Surrogate-model predictions

When P21/m ZrS3(001) on C2/m AlNbO4(001) is calculated with surrogate r2SCAN+rVV10, the work of separation is 0.25 J m-2.
When Pmn21 Te2SO7(110) on Pnma BeAl2O4(100) is calculated with surrogate r2SCAN+rVV10, the work of separation is 1.16 J m-2.
When Bi₂TeO₆ (010) (Cmce) with a LaRu₂ (100) (Fd3̄m) overlayer is calculated with surrogate r2SCAN+rVV10 (remark: this method failed a lab check: work of separation), the work of separation is 3.02 J m-2.
We ran surrogate r2SCAN+rVV10 on HfSi (210) (Pnma) with a TiW (100) (Fd3̄m) [bcc (100)] overlayer and found that its work of separation is 3.34 J m-2.
When Nb₃Pt (111) (Pm3̄n) with a K (111) (Im3̄m) overlayer is calculated with surrogate r2SCAN+rVV10, the work of separation is 1.21 J m-2.
When RbF (100) (Fm3̄m) with a ZnS (101̄0) (P6₃mc) overlayer is calculated with surrogate r2SCAN+rVV10, the work of separation is 0.51 J m-2.
When GeAsSe (001) (Pnna) with a V₃Sn (100) (Pm3̄n) overlayer is calculated with surrogate r2SCAN+rVV10 (remark: this method failed a lab check: work of separation), the work of separation is 1.96 J m-2.
We ran surrogate r2SCAN+rVV10 on the Ca (111)/diamond-type C (111) interface (remark: this method failed its lab check) and found that its work of separation is 1.62 J m-2.
When Ga (111) (Cmce) with a Hf (0001) (P6₃/mmc) overlayer is calculated with surrogate r2SCAN+rVV10, the work of separation is 3.3 J m-2.
We ran surrogate r2SCAN+rVV10 on LaRh (010) (Cmcm) with a HfB₂ (0001) (P6/mmm) overlayer and found that its work of separation is 3.1 J m-2.
We ran surrogate r2SCAN+rVV10 on CaSnO₃ (001) (Pnma) with a PbTiO₃ (110) (Pm3̄m) overlayer and found that its work of separation is 2.74 J m-2.
We ran surrogate r2SCAN+rVV10 on Ta₄AlC₃ (0001) (P6₃/mmc) with an YB₁₂ (100) (Fm3̄m) overlayer and found that its work of separation is 4.94 J m-2.
We ran surrogate r2SCAN+rVV10 on KBr (100) (Fm3̄m) with a Ti₃AlC (100) (Pm3̄m) overlayer (remark: this method failed a lab check: work of separation) and found that its work of separation is 0.45 J m-2.
We ran surrogate r2SCAN+rVV10 on MgH₂ (110) (P4₂/mnm) with a CuTe (001) (Pmmn) overlayer (remark: this method failed a lab check: work of separation) and found that its work of separation is 0.17 J m-2.
We ran surrogate r2SCAN+rVV10 on Hf₂Si (001) (I4/mcm) with a Co (100) (Fm3̄m) overlayer and found that its work of separation is 4.31 J m-2.
We ran surrogate r2SCAN+rVV10 on Gd₂BiO₂ (001) (I4/mmm) with a Rh (100) (Fm3̄m) overlayer and found that its work of separation is 3.8 J m-2.
We ran surrogate r2SCAN+rVV10 on Pd₄S (100) (P4̄2₁c) with a PrB₆ (111) (Pm3̄m) overlayer and found that its work of separation is 3.12 J m-2.
We ran surrogate r2SCAN+rVV10 on the Os (0001)/SrMoO₃ (110) interface (remark: this method has passed no lab check, and failed one on pairs that react) and found that its work of separation is 2.32 J m-2.
We ran surrogate r2SCAN+rVV10 on the Ru (0001)/MoSi₂ (101) interface (remark: this method has passed no lab check, and failed one on pairs that react) and found that its work of separation is 4.6 J m-2.
We ran surrogate r2SCAN+rVV10 on OsAl₂ (001) (I4/mmm) with an Al₂O₃ (011̄2) (R3̄c) overlayer and found that its work of separation is 1.42 J m-2.
When W₂C (111) (Pbcn) with a PdHg (110) (P4/mmm) overlayer is calculated with surrogate r2SCAN+rVV10, the work of separation is 2.84 J m-2.
We ran surrogate r2SCAN+rVV10 on Nb₃Sn (100) (Pm3̄n) with a ZrSi₂ (010) (Cmcm) overlayer and found that its work of separation is 4.5 J m-2.
When C2/m MgV2O6(10-1) on Pmmm KAuO2(011) is calculated with surrogate r2SCAN+rVV10, the work of separation is 0.64 J m-2.
When CaTe (100) (Fm3̄m) with a Mg₂Ge (111) (Fm3̄m) overlayer is calculated with surrogate r2SCAN+rVV10, the work of separation is 0.46 J m-2.